# Properties predicted by machine learning for real and hypothetical materials

[ML-HSE06+SOC] Ge/CdS heterojunction, coherently strained to (001)-oriented Ge (remark: this method failed a lab check): valence-band edge of Ge above that of CdS = 1.83 eV